Machine-learning estimates, not calculations

baddeleyite-type HfO2, In–vacancy defect pair (In_Hf–v_Hf); ML-estimated HSE06; pair binding energy for Fermi level at the host's own trapped hole's level (positive means attraction) 0.46 eV
4H-SiC, F–S defect pair (F_C–S_C); surrogate HSE06 (remark: shallow levels aren't counted); charge-state transition level (3+/2+) under the CBM 1.29 eV
2H-MoS2, Ba–Ge defect pair (Ba_Mo–Ge_Mo); ML-predicted HSE06; pair binding energy for neutral defects (positive means attraction) 1.08 eV
monoclinic ZrO2 [P21/c], F on O's site next to W on Zr's site; ML-estimated HSE06; pair binding energy for Fermi level at the conduction band minimum (positive means attraction) 0.39 eV
α-quartz SiO2 [P3221, No. 154], vacancy–F defect pair (v_Si–F_i); estimated HSE06 (remark: shallow levels aren't counted); charge-state transition level (+/0) referenced to the VBM 1.54 eV
diamond cubic Si, Al–vacancy pair (Al_Si–v_Si); ML-HSE06; pair binding energy for neutral defects (positive means attraction) 1.76 eV
wurtzite GaN [P63mc, No. 186], F–Hf defect pair (F_N–Hf_Ga); ML-predicted HSE06 (remark: shallow levels aren't counted); charge-state transition level (3+/+) referenced to the VBM 1.89 eV
zircon-type ZrSiO4, Nb–Ti defect pair (Nb_Si–Ti_Zr); ML-estimated HSE06; pair binding energy for Nb_Si′ + Ti_Zr′ → (Nb_Si-Ti_Zr)′′ (positive means attraction) 0.27 eV
θ-Al2O3 [C2/m], Hf on Al's site next to Sb on Al's site; surrogate HSE06; pair binding energy for Fermi level in the middle of the gap (positive means attraction) -0.63 eV
rutile TiO2 [P42/mnm, No. 136], Re–Cu defect pair (Re_Ti–Cu_i); surrogate HSE06; pair binding energy for neutral defects (positive means attraction) 0.45 eV
cubic BAs [F-43m, No. 216], Te–Zr defect pair (Te_As–Zr_B); estimated HSE06; pair binding energy for Te_As• + Zr_B• + e⁻ → (Te_As-Zr_B)• (positive means attraction) -0.32 eV
BeO [P63mc], Hf migration by the interstitial mechanism, wurtzite, charge +4; surrogate r²SCAN; migration barrier 2.6 eV
zinc-blende AlAs [F-43m, No. 216], C–Cl defect pair (C_As–Cl_As); estimated HSE06 (remark: shallow levels aren't counted); charge-state transition level (+/0) under the CBM 0.47 eV
In2O3 [Ia-3, No. 206], C–vacancy pair moving on the O sublattice, bixbyite, neutral charge state; surrogate HSE06; migration barrier 1.98 eV
beta-Ga2O3, P–F defect pair (P_O–F_i); estimated HSE06 (remark: shallow levels aren't counted); charge-state transition level (0/2-) referenced to the VBM 3.34 eV
GaP [F-43m, No. 216], interstitial Pd diffusion, zinc-blende, neutral charge state; ML-HSE06; migration barrier 0.43 eV
ordered Hf0.5Zr0.5O2 [Pc, No. 7], O–Ta defect pair (O_Hf–Ta_Zr), an ordered alloy; ML-predicted HSE06 (remark: shallow levels aren't counted); charge-state transition level (4-/5-) referenced to the VBM 5.2 eV
ZnTe [F-43m, No. 216], interstitial Sn diffusion, zinc-blende, neutral charge state; ML-predicted HSE06; migration barrier 0.7 eV
zinc-blende InP, As–Sc defect pair (As_In–Sc_In); ML-predicted HSE06; pair binding energy for Fermi level at the valence band maximum (positive means attraction) 0.04 eV
CaF2 [Fm-3m], Si migration by the interstitial mechanism, fluorite-type, charge 0; ML-estimated HSE06; migration barrier 0.9 eV
h-BN [P63/mmc, No. 194], S–Cu defect pair (S_N–Cu_i); surrogate HSE06; pair binding energy for S_N• + Cu_i× → (S_N-Cu_i)• (positive means attraction) 0.68 eV
cubic Y2O3, Mg–Cu defect pair (Mg_Y–Cu_i); estimated HSE06; pair binding energy for Mg_Y′ + Cu_i• → (Mg_Y-Cu_i)× (positive means attraction) 0.77 eV
ZnGaInO4 [P2/m, No. 10], P–Mn defect pair (P_In–Mn_i), an ordered alloy; ML-HSE06 (remark: shallow levels aren't counted); charge-state transition level (4+/3+) referenced to the VBM 1.45 eV
zinc-blende Si0.5Ge0.5, Cr–F defect pair (Cr_i–F_i), an ordered alloy; ML-predicted HSE06; pair binding energy for Fermi level at the conduction band minimum (positive means attraction) 0.46 eV